{"compound": "Cu2CdTeI4", "space_group": "#31", "method": "ML-HSE06", "reflectance below the gap": 0.156}
{"compound": "CrNiWO6", "space_group": "#163", "method": "ML-r²SCAN+U", "distance to the next conduction band of its spin [eV]": 0.01}
{"compound": "Hf6Si", "space_group": "I4/mmm", "method": "ML-r2SCAN", "volume [Å³/atom]": 20.9}
{"compound": "FrKAl2Br8", "space_group": "#147", "method": "ML-r²SCAN + SOC", "valence spin splitting coefficient α [eV Å]": 0.0000}
{"compound": "Ba3Sn4N6", "space_group": "#11", "method": "ML-r2SCAN", "hole density of states mass [m_e]": 2.17}
{"compound": "Si2Ir3Rh", "space_group": "#65", "method": "ML-r2SCAN", "volume [Å³/atom]": 13.5}
{"compound": "GaAs0.6875Sb0.3125/GaAs0.9375Sb0.0625 on GaAs(001)", "method": "ML-HSE06 + SOC", "estimated first layer's gap [eV]": 0.89}
{"compound": "NbNi2Cu", "space_group": "#139", "method": "ML-r2SCAN", "sunlight absorbed by an opaque piece [%]": 42.6}
{"compound": "CaSr2CoO5", "space_group": "#140", "method": "ML-r²SCAN+U and HSE06", "highest polar longitudinal frequency [cm-1]": 778}
{"compound": "chalcopyrite MgGeP2", "system": "Ge antisite on the Mg site", "method": "ML-r²SCAN with HSE06 band edges", "remark": "further charges may be stable", "transition level below conduction band (+1/0) [eV]": 0.75}
{"compound": "Cu2ScGaAl", "space_group": "#11", "method": "ML-r2SCAN", "interband ε2 (0.5 eV)": 63}
{"compound": "CdCr3O6", "space_group": "#146", "method": "ML-r²SCAN+U", "Poisson ratio": 0.322}